# Values estimated by a neural network for possibly hypothetical materials (not first-principles results)

K5MgZrTaO5F6 (#2) by ML-PBEsol+U -> high-frequency dielectric constant ε∞ 2.86